compound	space group	method	product of electrical resistivity ρ and carrier mean free path λ [×10⁻¹⁶ Ω m²]
NiCu6O8	Fm-3m	ML-r2SCAN+U	65
Mn3Nd2SrO9	P-3c1	ML-r2SCAN+U	44
HfMnRh2	Fm-3m	ML-DFT-r2SCAN	23
Ir2GeB2	I4/mmm	ML-DFT-r2SCAN	21